Rough figures, taken from calculations and perturbed at random.

For substitutional As on Ge or Si sites at the Ge/Si$_{0.25}$Ge$_{0.75}$(001) interface (1.59×10¹⁴ cm⁻²) (remark: the alloy is an ordered stand-in), the approximate r2SCAN meta-GGA partitioning energy (bulk Ge minus bulk Si$_{0.25}$Ge$_{0.75}$) is about 0.07 eV.
For the energy of partitioning from GaAs into Al$_{0.25}$Ga$_{0.75}$As for Sb in place of As at the interface of Al0.25Ga0.75As on GaAs(001) (1.56×10¹⁴ per cm²), the approximate HSE06 hybrid DFT value is about 0.26 eV.
Within the approximate HSE06 hybrid DFT approximation, the energy of partitioning from In$_{0.5}$Ga$_{0.5}$As into In$_{0.5}$Al$_{0.5}$As for substitutional Sn on the Al, Ga or In site at the In$_{0.5}$Al$_{0.5}$As/In$_{0.5}$Ga$_{0.5}$As(001) heterointerface (1.44×10¹⁴ cm⁻²) takes the value 0.09 eV.
With approximate r2SCAN meta-GGA, the partition energy ΔE$_{part}$ (Si$_{0.5}$Ge$_{0.5}$ − Si) for P in place of Ge or Si at the interface of Si0.5Ge0.5 on Si(001) (1.69×10¹⁴ per cm²) (remark: the alloy is an ordered stand-in) is about 0.13 eV.
At the approximate HSE06 hybrid DFT level, the partitioning energy (bulk Ge minus bulk Si) for Cu as an interstitial at the interface of Ge on Si(110) (1.59×10¹⁴ per cm²) (remark: another sort of site lies lower) is about 0.32 eV.
Entry for substitutional B on the Al, Ga or In site at the In$_{0.5}$Al$_{0.5}$P/In$_{0.5}$Ga$_{0.5}$P(001) heterointerface (1.55×10¹⁴ cm⁻²): approximate HSE06 hybrid DFT energy of partitioning from In$_{0.5}$Ga$_{0.5}$P into In$_{0.5}$Al$_{0.5}$P = 0.0 eV.
Turning to Pb in place of Ge or Si at the interface of Ge on Si(110) (1.59×10¹⁴ per cm²), the approximate r2SCAN meta-GGA partitioning energy (bulk Ge minus bulk Si) amounts to 0.01 eV.
In this work, the partition energy ΔE$_{part}$ (Si$_{0.5}$Ge$_{0.5}$ − Ge) for substitutional S on Ge or Si sites at the Si$_{0.5}$Ge$_{0.5}$/Ge(001) interface (1.55×10¹⁴ cm⁻²) (remark: the alloy is an ordered stand-in) at the approximate HSE06 hybrid DFT level is -0.20 eV.
Within the approximate HSE06 hybrid DFT approximation, the energy of partitioning from GaN into Al$_{0.25}$Ga$_{0.75}$N for Al- or Ga-site Sc at the Al$_{0.25}$Ga$_{0.75}$N-on-GaN(0001) interface (2.85×10¹⁴ cm⁻²) takes the value about -0.2 eV.
In this work, the partitioning energy (bulk Ge minus bulk Si) for Mg incorporated on Ge or Si sites at the boundary between the Ge layer and the underlying Si(110) (1.59×10¹⁴ cm⁻²) at the approximate r2SCAN meta-GGA level is about -1.07 eV.
At the approximate r2SCAN meta-GGA level, the energy of partitioning from GaAs into In$_{0.5}$Ga$_{0.5}$P for H_i at the In$_{0.5}$Ga$_{0.5}$P/GaAs(001) heterointerface (1.56×10¹⁴ cm⁻²) is -0.19 eV.
Approximate r2SCAN meta-GGA | the Si$_{0.5}$Ge$_{0.5}$/Si(111) heterojunction with O incorporated interstitially at the interface (1.95×10¹⁴ cm⁻²) (remark: the alloy is an ordered stand-in) | partition energy ΔE$_{part}$ (Si$_{0.5}$Ge$_{0.5}$ − Si) | about -0.27 eV
[approximate HSE06 hybrid DFT] The partitioning energy (bulk Ge minus bulk Si) for Li_i at the Ge/Si(111) heterointerface (1.95×10¹⁴ cm⁻²) is about 0.19 eV.
Within approximate HSE06 hybrid DFT, the energy of partitioning from GaAs into In$_{0.5}$Ga$_{0.5}$P for Ga- or In-site Mn at the In$_{0.5}$Ga$_{0.5}$P-on-GaAs(001) interface (1.56×10¹⁴ cm⁻²) comes to about -0.2 eV.
For Al- or Ga-site Mg at the Al$_{0.5}$Ga$_{0.5}$As-on-GaAs(001) interface (1.56×10¹⁴ cm⁻²), the energy of partitioning from GaAs into Al$_{0.5}$Ga$_{0.5}$As at the approximate r2SCAN meta-GGA level of theory is -0.01 eV.
The approximate r2SCAN meta-GGA value of the partition energy ΔE$_{part}$ (Si$_{0.75}$Ge$_{0.25}$ − Si) for the Si$_{0.75}$Ge$_{0.25}$/Si(001) heterojunction with Na incorporated interstitially at the interface (1.69×10¹⁴ cm⁻²) (remark: the alloy is an ordered stand-in) is -0.22 eV.
